Calculated results with some random noise added

approximate r2SCAN meta-GGA predicts that Br_i migration in polar orthorhombic hafnia (singly positive) has a migration barrier (along [1 0 0]) of 1.33 eV.

approximate HSE06 hybrid DFT predicts that Zn_i migration in rutile germania (doubly positive) has a migration barrier (along [0 0 1]) of 0.11 eV.

approximate HSE06 hybrid DFT gives Na migration by the interstitial mechanism in InGaAs2 (space group P-4m2) (ordered zinc-blende, charge +1) a migration barrier (within the (0 0 1) plane) of 0.79 eV.

approximate HSE06 hybrid DFT predicts that Ag migration by the interstitial mechanism in BN (space group P63/mmc) (hexagonal, charge 0, unpaired electrons: 1) has a migration barrier (within the (0 0 1) plane) of 0.11 eV.

approximate r2SCAN meta-GGA gives Mg migration by the interstitial mechanism in SiO2 (space group P3221) (α-quartz, charge +2) a migration barrier (along [0 0 1]) of 0.18 eV.

approximate r2SCAN meta-GGA predicts that Fe_i migration in aluminum arsenide (net charge 0, unpaired electrons: 2) has a migration barrier (in all three dimensions) of 0.56 eV.

approximate r2SCAN meta-GGA predicts that diffusion of the Ga_Be-V_Be complex in wurtzite beryllium oxide (singly negative) has a migration barrier (within the (0 0 1) plane) of 2.27 eV.

approximate r2SCAN meta-GGA gives Au_i migration in β-silicon nitride (singly positive) a migration barrier (along [0 0 1]) of 0.24 eV.

approximate HSE06 hybrid DFT gives In_i migration in rutile tin dioxide (triply positive) a migration barrier (along [0 0 1]) of 0.02 eV.

approximate r2SCAN meta-GGA predicts that Pt_i migration in magnesium oxide (doubly positive) has a migration barrier (in all three dimensions) of 1.04 eV.

approximate r2SCAN meta-GGA predicts that He_i migration in aluminum nitride (net charge 0) has a migration barrier (along [0 0 1]) of 1.91 eV.